All results below come from a machine-learned surrogate that estimates what the named method would give; none is a calculation or measurement. Some random noise has been added.

For Cd(0001) on V-ended cubic perovskite-type SrVO3(001) with 11.0 H atoms per square nanometre between them (remark: this method has passed no lab check, and failed one on pairs that react), the relaxed work of adhesion expected from ML-predicted r2SCAN+rVV10 is about 0.3 J/m2.
According to ML-predicted r2SCAN, the work of separation after relaxation for the Cu(001)/TaN-ended ε-Fe2N-type Ta2N(-12-11) boundary decorated with N at 2.9 atoms per nm² (remark: not checked against measurements) equals about 2.3 J/m².
[ML-predicted r2SCAN+rVV10] The work of separation after relaxation for the Sb(0001)/Pd2Si(11-21) (Fe2P structure) interface with 2.8 atoms/nm² of Al (remark: this method has passed no lab check, and failed one on pairs that react) is about 1.0 J/m².
Note that the ML-predicted r2SCAN work of separation after relaxation for Au(111) on α-MoB-type WB(112) with a sheet density of 1.4e15 B atoms per cm² where the two meet (remark: not checked against measurements) is about 1.2 J/m².
With exchange and correlation described by ML-predicted r2SCAN+rVV10, the relaxed work of separation for cubic perovskite-type KTaO3(110) coated with Ni(111), with 10.0 P atoms per square nanometre at the boundary (remark: this method failed a lab check: a work of adhesion's change between two substrates) is 1.1 J/m².
ML-predicted r2SCAN puts the interfacial work of separation for Pb(111) on AlPO4(10-12) (berlinite structure) with 1.1e15 O atoms per square centimetre trapped beneath the film (remark: not checked against measurements) at 0.28 J/m².
This section concerns the interface between Mo(110) and Sc2O3(110) (bixbyite structure) containing C impurities at 4.4e14 cm⁻² (remark: not checked against measurements), whose relaxed separation work (lower of the values for leaving the impurity on the film or on the substrate) in ML-predicted r2SCAN is about 1.16 J/m2.
Within the ML-predicted r2SCAN+rVV10 approximation, the relaxed separation work for Mo(110)/TiN(110) (rock salt structure) with 7.3 atoms of B per square nanometre between film and substrate (remark: this method has passed no lab check, and failed one on pairs that react) takes the value 4.03 J/m².
ML-predicted r2SCAN+rVV10 work of separation (relaxed, with the impurity staying on whichever surface gives the lower energy) for a layer of W(110) on a substrate of rutile-type IrO2(100) with an amount of H equivalent to 0.67 ML sandwiched between them (remark: this method has passed no lab check, and failed one on pairs that react): 3.66 J/m2.
